Na2(OH)I (P2_1/m) by ML-r2SCAN -> formation energy -1.46 eV per atom